Rough figures, taken from calculations and perturbed at random

1. diamond-cubic Ge in Fd3̄m, Tiᵢ migration, charge state +2, unpaired electrons: 2: approximate r²SCAN three-dimensional migration energy 1.07 eV
2. polar orthorhombic HfO₂ in Pca2₁, Cuᵢ migration, charge state +1: approximate r²SCAN migration barrier Em in the [0 0 1] direction 0.75 eV
3. In2O3 in Ia-3, Ru migration by the interstitial mechanism, bixbyite, charge +2: approximate HSE06 (remark: At the highest saddle the closed shell isn't the lowest electronic state; If the spin changes on the way, to 2 unpaired electrons, the barrier in r2SCAN could be as low as 2.16 eV) three-dimensional migration energy 2.9 eV
4. rock-salt TiN in Fm3̄m, Hᵢ migration: approximate r²SCAN three-dimensional migration energy 0.67 eV
5. BeO in P63mc, Zn migration by the vacancy mechanism, wurtzite, on Be's site, paired with a vacancy of Be, charge -2: approximate r²SCAN migration energy in the (0 0 1) plane 1.83 eV
6. bulk 2H-WSe₂ in P6₃/mmc, Bᵢ migration, charge state +1: approximate r²SCAN migration energy in the (0 0 1) plane 0.73 eV
7. Si in Fd-3m, Pt migration by the interstitial mechanism, diamond-cubic, charge 0: approximate HSE06 three-dimensional migration energy 0.05 eV